Within ML-r2SCAN+rVV10, a neutral Se vacancy (V<sub>Se</sub>) in RaSr<sub>2</sub>Ge<sub>2</sub>Si<sub>2</sub>Se [I4cm] (under selenium-rich conditions) is found to have a defect formation energy of 4.7 eV. Within ML-r²SCAN, a neutral Mo vacancy (V<sub>Mo</sub>) in molybdenum nickel phosphide Mo<sub>2</sub>NiP [P2<sub>1</sub>/m] (under molybdenum-rich conditions) is found to have a defect formation energy of 1.2 eV.